These notes report only estimates from a machine-learned model of what the named methods would give, not calculations or measurements. Some random noise has been added.

Our surrogate r2SCAN estimate of the impurity-modified work of separation for an overlayer of Ti(0001) on FeB-type TiB(210) with 4.3e14 Cl atoms per square centimetre at the buried interface (remark: not checked against measurements) is 1.7 J/m².
For a system consisting of Pd(111)/delafossite-type PtCoO₂(011̄2) with S at 8.7 atoms per nm² between film and substrate (remark: not checked against measurements), the surrogate r2SCAN film-substrate work of separation (including relaxation, with the impurity remaining on the surface where it is more stable) is 0.9 J/m².
Going by surrogate r2SCAN+rVV10, the relaxed separation energy per unit area for Co(0001) in contact with HfO₂(111) (baddeleyite type) across an interface containing an amount of Cl equivalent to 0.78 ML (remark: this method failed a lab check: a work of adhesion's change between two substrates) should be 0.7 J/m².
Estimated relaxed work of separation (impurity left on the energetically preferred surface) for the Ba(110)/β-NaFeO2-type MgSiN₂(100) interface after the addition of B at 7.3 atoms per nm² (remark: not checked against measurements) (surrogate r2SCAN): about 1.4 J/m².
The table lists the surrogate r2SCAN film-substrate work of separation (including relaxation, with the impurity remaining on the surface where it is more stable) for ζ-Fe2N-type Mo₂C(111) covered first with N at 9.2 atoms per nm² and then with Mg(0001) (remark: not checked against measurements) as about 2.7 J/m².
According to surrogate r2SCAN, the separation energy per unit area (after relaxation, impurity kept on the side that minimizes the energy) for Al(001) on TiSi₂(001) (C49 type) with a sheet density of 6.3e14 O atoms per cm² between them (remark: not checked against measurements) equals 0.96 J/m².
